A fitted model's guesses

crystal	symmetry	case	functional	remark	result
rhombohedral ZnSi₃Te₇	R-3	-	ML-r²SCAN+rVV10	-	estimated band gap 1.05 eV
C11H7N	P21	at 300 K	ML-DFT (r2SCAN)	-	isotopically pure lattice thermal conductivity 1.75 W/(m K)
orthorhombic LaVF₅·2H₂O	Imma	-	ML-hybrid DFT (HSE06)	-	electronic permittivity 2.25
HfO₂–TiO₂–Bi₂O₃–SiO₂ glass (44.3 mol% HfO₂, 43.2 mol% TiO₂, 8.1 mol% Bi₂O₃, 4.3 mol% SiO₂)	-	-	ML-r²SCAN with HSE06's shift	a learned potential made the glass; this method failed a lab check	estimated Tauc gap 4.03 eV
LiCa5SnAs5	P-43m	-	ML-DFT (r2SCAN)	-	mean electron effective mass 0.39 electron masses
monoclinic SrLa₂IrS₆	P2₁/c	-	ML-PBEsol+U	-	static dielectric constant 21.4
triclinic Na₂Ni₃O₇	P-1	-	ML-r²SCAN+U+rVV10	-	bulk modulus 93 GPa
triclinic Y₂Lu₃ScAs₂O₁₂	P-1	-	ML-r²SCAN+rVV10	-	mean electron effective mass 1.59 electron masses
amorphous Ge₁₅Sb₂₀Se₆₁Te₄	-	-	ML-r²SCAN+D3	a learned potential made the glass	formation energy -0.17 eV/atom
Hf	P63/mmc	dilute Ba solute	ML-DFT (r2SCAN)	-	heat of solution from its element 3.07 eV
triclinic Mn₃BMoO₁₁	P-1	-	ML-r²SCAN+U	-	formation energy -1.83 eV per atom
amorphous Zr₀.₇₂Ga₀.₂Mg₀.₀₈O₁.₈₂	-	-	ML-r²SCAN+rVV10	a learned potential made the glass	density 5.31 g/cm³
amorphous Nb₀.₆₁Hf₀.₃₉OxNy (N/(N+O) = 0.1)	-	-	ML-r²SCAN+rVV10	a learned potential made the glass	formation energy -3.00 eV/atom
Ba3SeO6	P21/c	-	ML-DFT (r2SCAN)	without LO-TO splitting	highest zone-center phonon frequency 696 cm⁻¹
monoclinic Li₂ZnHf₂N₄	Pm	V_N⁰ defect, at the N-rich extreme	ML-DFT (r2SCAN)	-	formation energy 3.51 eV
amorphous C68Si18H14 at 2.901 g/cm³	-	-	ML-r²SCAN+rVV10	a learned potential made the glass	formation energy 0.45 eV/atom
C12H10N2O5	P-1	-	ML-r²SCAN+rVV10	-	mean electron effective mass 7.3 electron masses
LiAlGe	F-43m	-	ML-r²SCAN+rVV10	-	mean lattice thermal conductivity with one isotope of each element at 300 K by the Boltzmann equation in r2SCAN 21.1 W/(m K)
amorphous SiO₂/HfO₂ interface with 10.9×10¹⁴ cations per cm² (50% Ac, 50% Zr) added as an oxide layer	-	-	ML-DFT (r2SCAN)	a learned potential made the glass; this method failed a lab check; the HfO2 is largely crystalline	threshold shift -0.408 V
tetragonal Sc₃RuBr₄	I4₁/a	-	ML-r²SCAN+rVV10	-	estimated band gap 0.00 eV
monoclinic Zr₃Tl₂B₄	C2/m	-	ML-DFT (r2SCAN)	-	formation energy -0.67 eV per atom
amorphous As45Ge24Te31	-	-	ML-r²SCAN+D3	a learned potential made the glass	estimated gap without tail states 1.09 eV
tetragonal Na₂HfSi₄SO₁₃	P-4	-	ML-DFT (r2SCAN)	-	static dielectric constant 8.2
MgAs4	P41212	interstitial H, in the growth that favours it most	ML-r²SCAN with HSE06 band edges	further charges may be stable	formation energy with Fermi level in mid gap 1.51 eV
KGeB3	R-3m	-	ML-hybrid DFT (HSE06)	-	estimated band gap 2.74 eV
monolayer WSi₂N₄/Pd(111)	-	-	ML-r²SCAN+rVV10 with HSE06 band edges	this method failed a lab check	electron barrier 1.34 eV
cubic Mg	Fm-3m	dilute Rh solute	ML-DFT (r2SCAN)	-	heat of solution from its element -1.12 eV
CuPd(110)/MgAl₂O₄(001) (spinel structure)	-	-	ML-r²SCAN+rVV10	this method failed a lab check	work of separation 0.95 J/m²
amorphous S52Ge29B19 oxide	-	-	ML-r²SCAN with HSE06's shift	a learned potential made the glass; this method failed a lab check	estimated Tauc gap 5.46 eV
hexagonal CaSi₄Mg	P6₃mc	(20-21) slab	ML-r²SCAN+rVV10	-	surface energy 1.00 J/m²
Fm-3m PbSe(100) on P63/mmc ScGaO3(0001)	-	-	ML-r²SCAN+rVV10	this method failed a lab check	work of separation 0.49 J/m²
amorphous As₁₀Ge₂₃Se₆₇	-	-	ML-r²SCAN+rVV10	a learned potential made the glass	density 4.16 g/cm³